| Crystal | Space group | System | Functional | Remark | Result |
|---|---|---|---|---|---|
| In0.125Al0.8125Ga0.0625P/In0.25Al0.75P on GaAs(001) | - | - | ML-HSE06+SOC | this method failed a lab check | valence band offset ΔEv (positive if lower in In0.25Al0.75P) 0.0 eV |
| Sn(100) on Pt2Si(101) | - | - | ML-r²SCAN+rVV10 | this method failed a lab check | ideal work of separation 1.9 J m-2 |
| Au2SiS3 | Cc | - | ML-r²SCAN+rVV10 | - | hole mass 0.9 m_0 |
| MnAu2Sn3 | R3m | (01-15) surface | ML-RPBE | - | H adsorption energy (RPBE) 0.2 eV |
| BaxPb1−xHfO3 (x = 0.5)–BaZrO3 heterointerface grown on BaTi0.25Ge0.75O3(001) | - | - | an ML model of a dielectric-dependent hybrid+SOC | this method failed a lab check | valence band offset ΔEv (positive if lower in BaZrO3) 0.9 eV |
| Rb2TaSbO6 | Fm-3m | - | ML-r²SCAN | - | bulk elastic modulus 189 GPa |
| Ir(001) on Si2N2O(010) | - | - | ML-r²SCAN+rVV10 with HSE06 band edges | - | electron injection barrier 4.5 eV |
| Hf2Pt | R-3m | (10-17) surface | ML-r²SCAN | - | vacuum work function 3.9 eV |
| Sr5Sn2O9 | Pbam | - | ML-r²SCAN+rVV10 | - | shear modulus 58 GPa |
| ScB2/GaN(0001) Schottky contact | - | - | ML-r²SCAN | - | γ_int -0.5 J m-2 |
| strontium hydride | Pnma | - | ML-r²SCAN | - | static dielectric constant ε0 10 |
| a-W67Nb28Zr5 | - | - | ML-r²SCAN | a learned potential made the glass | mass density (ρ) 14.9 g/cm³ |